Machine-learning estimates, not calculations

compound	theory	remark	work of separation [J/m²]
La2BiO2 (101)/KSmS2 (0001)	ML-estimated r2SCAN+rVV10	this method failed a lab check: work of separation	0.7
SmRh (111)/BaMoO3 (111)	ML-estimated r2SCAN+rVV10	-	3.3
RuO2 (100)/CdF2 (110)	ML-estimated r2SCAN+rVV10	this method failed a lab check: work of separation	1.1
Cmc21 K2S3(100) on Fddd Ag2SeO4(011)	ML-estimated r2SCAN+rVV10	-	0.8
PtSi (011)/TaP (001)	ML-estimated r2SCAN+rVV10	-	4.1
tetragonal BaTiO3 (100)/cubic CsPbBr3 (110)	ML-estimated r2SCAN+rVV10	-	0.3
BaTe2 (100)/Ca2Ge (100)	ML-estimated r2SCAN+rVV10	-	1.5
Ta (110)/BaWO4 (101)	ML-estimated r2SCAN+rVV10	this method failed a lab check: work of separation	0.8
LaRh (010)/cubic CdSe (110)	ML-estimated r2SCAN+rVV10	this method failed a lab check: work of separation	1.3
Ti3AlC2 (0001)/SrMg2N2 (0001)	ML-estimated r2SCAN+rVV10	this method failed a lab check: work of separation	1.3
TiN (100)/MoP (10-10)	ML-estimated r2SCAN+rVV10	-	1.6
Ni (111)–Sn-terminated Ti2SnC (0001) interface	ML-estimated r2SCAN+rVV10	this method has passed no lab check, and failed one on pairs that react	3.4
Pm-3m TaIr3(111) on I4/m Ti5Se4(100)	ML-estimated r2SCAN+rVV10	-	2.7
Fe4N (111)/fcc Co (111)	ML-estimated r2SCAN+rVV10	-	5.1
SiO2 (001) [I-42d]/Si2CN4 (100)	ML-estimated r2SCAN+rVV10	-	1.1
Pm-3m TbMg(100) on Fm-3m TiN(100)	ML-estimated r2SCAN+rVV10	-	2.1
RuO2 (110)/PdS (101)	ML-estimated r2SCAN+rVV10	this method failed a lab check: work of separation	1.4
GdSb (100)/trigonal SiO2 (10-11)	ML-estimated r2SCAN+rVV10	this method failed a lab check: work of separation	2.1
IrSi (011)/BaAgP (10-10)	ML-estimated r2SCAN+rVV10	this method failed a lab check: work of separation	1.3
P63/mmc Cr2AlC(0001) on P4/nmm NaMgAs(001)	ML-estimated r2SCAN+rVV10	this method failed a lab check: work of separation	0.7
Fm-3m TaC(100) on P63/mmc Mo2GaC(0001)	ML-estimated r2SCAN+rVV10	-	3.9
Ti8C5 (01-12)/ZnSe2 (100)	ML-estimated r2SCAN+rVV10	this method failed a lab check: work of separation	3.4
Mo3Ge (110)/SiC2N4 (110)	ML-estimated r2SCAN+rVV10	this method failed a lab check: work of separation	1.3
LaMg (110)/MgTiO3 (01-12)	ML-estimated r2SCAN+rVV10	this method failed a lab check: work of separation	1.6
CaF2 (111)/CsS (010)	ML-estimated r2SCAN+rVV10	-	0.3
IrGe4 (0001)/MoSi2 (001)	ML-estimated r2SCAN+rVV10	-	2.6
ZrB12 (111)/hexagonal BN (0001)	ML-estimated r2SCAN+rVV10	this method failed a lab check: work of separation	0.4
ZrN (100)/SnO2 (100)	ML-estimated r2SCAN+rVV10	this method failed a lab check: work of separation	2.5
Hf (0001)–LiF (001) interface	ML-estimated r2SCAN+rVV10	this method failed a lab check: a work of adhesion's change between two substrates	0.5
Pd (001)–α-cristobalite-type SiO2 (101) interface	ML-estimated r2SCAN+rVV10	this method failed a lab check: a work of adhesion's change between two substrates	0.4
Ba2NF (10-14)/SrTiO3 (110)	ML-estimated r2SCAN+rVV10	-	1.1
Pm-3m Ni3Si(111) on Cmcm Hf3AlN(010)	ML-estimated r2SCAN+rVV10	-	4.5